Estimated by a model fitted to DFT

| Crystal | Method | Remark | Work of separation W_sep [J m-2] |
|---|---|---|---|
| Sr(111) on Mo-ended SrMoO3(001) (cubic perovskite structure) | ML-estimated r2SCAN+rVV10 | this method has passed no lab check, and failed one on pairs that react | 1.84 |